Estimates for ideal, clean interfaces

Task: estimate the ML-estimated r2SCAN+rVV10 result for Pt(110) grown on TaSe3(001).
Answer: work of separation W_sep 2 J/m2

Task: estimate the ML-estimated r2SCAN+rVV10 result for Hf3Te2(001) grown on La2Hf2O7(110) (remark: this method failed a lab check: work of separation).
Answer: work of separation W_sep 0.3 J/m2

Task: estimate the ML-estimated r2SCAN+rVV10 result for ScB12(110) grown on CdZnTe2(100) [zincblende (110)] (remark: this method failed a lab check: work of separation).
Answer: work of separation W_sep 1.3 J/m2

Task: estimate the ML-estimated r2SCAN+rVV10 result for Pm-3m PrCd(100) on Fm-3m HoTe(100).
Answer: work of separation W_sep 1.3 J/m2

Task: estimate the ML-estimated r2SCAN+rVV10 result for NiSi2(111) grown on YMg(110).
Answer: work of separation W_sep 2.7 J/m2

Q: What does ML-estimated r2SCAN+rVV10 give for TiAl(001) grown on tetragonal PbTiO3(100) (remark: this method failed a lab check: work of separation)?
A: The work of separation W_sep is 3.8 J/m2.

Task: estimate the ML-estimated r2SCAN+rVV10 result for TiSe(10-10) grown on Hf2S(10-12).
Answer: work of separation W_sep 2.7 J/m2

Task: estimate the ML-estimated r2SCAN+rVV10 result for ScPtSb(110) grown on ZrOS(110).
Answer: work of separation W_sep 1.2 J/m2

Q: What does ML-estimated r2SCAN+rVV10 give for YNiSb(100) grown on CdF2(111)?
A: The work of separation W_sep is 1.3 J/m2.

Task: estimate the ML-estimated r2SCAN+rVV10 result for TiSi2(111) (Fddd) grown on Pt(111).
Answer: work of separation W_sep 4.4 J/m2

Q: What does ML-estimated r2SCAN+rVV10 give for the CoAl(110)/BaSO4(100) interface (remark: this method failed a lab check: a work of adhesion's change between two substrates)?
A: The work of separation W_sep is 0.5 J/m2.

Task: estimate the ML-estimated r2SCAN+rVV10 result for MgCu2(100) grown on InBi(001).
Answer: work of separation W_sep 1.7 J/m2